Approximate values: calculated results with some random noise added.

When the (Liᵢ + Fe_Ga) complex in monoclinic Ga₂O₃ is treated with approximate PBE0, the association energy for Fe_Ga[+1] + Liᵢ[+1] ⇌ (Fe_Ga-Liᵢ)[+2] (> 0 is attractive) is -0.01 eV.
The short answer is that the approximate HSE06 hybrid DFT (+1/0) thermodynamic transition level above the valence band edge for the (Al_B + Al_B) complex in h-BN (remark: Al_B–Al_B(0) has rearranged away from the named sites) is 0.40 eV.
System: the interface of In0.5Al0.5As on In0.5Ga0.5As(001); functional: approximate HSE06 hybrid DFT; VBO (In₀.₅Al₀.₅As − In₀.₅Ga₀.₅As): about -0.39 eV.
The value we adopt for the approximate r2SCAN meta-GGA E(Ga site, bulk In₀.₅Ga₀.₅As) − E(main interface site) of germanium sitting on gallium or indium sites where the In₀.₅Ga₀.₅As layer meets the underlying InP(001) (at a coverage of 1.43 × 10¹⁴ atoms cm⁻²) is about 0.08 eV.
This section concerns C in W at 700 K, whose free energy of grain boundary segregation in approximate r2SCAN meta-GGA is about -2.91 eV.
With the approximate r2SCAN meta-GGA functional, the upper bound for the barrier height of long-range 3-D migration for Brᵢ diffusion in zircon-type ZrSiO₄ (singly positive) works out to about 1.1 eV.
We report the approximate HSE06 hybrid DFT change in the band discontinuities (Si₀.₅Ge₀.₅ minus silicon) for C in place of Ge or Si at the interface of Si0.5Ge0.5 on Si(001) (1.69×10¹⁴ per cm²) (remark: the alloy is an ordered stand-in) as about 0.00 eV.
The approximate r²SCAN with HSE06 band edges result for the n-SBH of a VNi₂Ga/6H-SiC (000-1) Schottky contact (remark: this method failed its lab check) is 1.76 eV.
Property: ΔE_seg (deepest site); system: Sr in Al at 500 K; approximate r2SCAN meta-GGA value: -2.7 eV.
The approximate r2SCAN meta-GGA result for the upper-bound migration barrier for 2D percolation within the (0 0 1) plane of Brᵢ diffusion in ordered crystalline InGaZnO₄ (singly negative) (remark: r2SCAN's barrier changed by -0.40 eV from the smaller supercell to the larger, so it may not be converged in the cell's size; In r2SCAN another form that isn't compact lies up to 0.2 eV below the one that the barrier counts from) is 1.26 eV.
